The numbers that follow are not calculations or measurements: all are machine-learned estimates of what the specified method would give. Some random noise has been added.

The value we adopt for the surrogate r2SCAN+rVV10 work of separation (relaxed, with the impurity staying on whichever surface gives the lower energy) of a film of Ag (111) on Al$_2$O$_3$ (0001) (corundum type) with 13.9 F atoms per square nanometre at the interface (remark: this method failed a lab check: a work of adhesion's change between two substrates) is 2.21 J m-2.
Property: best-site segregation energy (interface minus semiconductor interior); system: In on the Si sublattice sitting between the a-Al$_{0.6}$Nd$_{0.4}$O$_{1.5}$ film and the Si (001) surface (remark: an idealized interface; a learned potential made the glass); surrogate r²SCAN value: -0.3 eV.
For the pair dissociation energy (energy needed to split the neutral pair into isolated neutral defects) for a pair of adjacent defects in single-layer WS$_2$ comprising an adsorbed Li atom and Li at a site normally held by W, the surrogate HSE value is 2.2 eV.
For reference, the surrogate HSE binding energy for neutral pair from neutral constituents (positive means attraction) for Ni on W's site next to interstitial C in 2H-WS2 (P63/mmc) is about 2.1 eV.
The surrogate r²SCAN interfacial work of separation for Re (0001) on X1 oxyorthosilicate-type La$_2$SiO$_5$ (-101) with 8.3 atoms of N per square nanometre where the two meet (remark: not checked against measurements) is 0.4 J m-2.
[surrogate HSE] The incremental interstitial binding energy for the vacancy-centred NV cluster in Si after capturing an extra Li atom between lattice sites (remark: all defects neutral) is 2.1 eV.
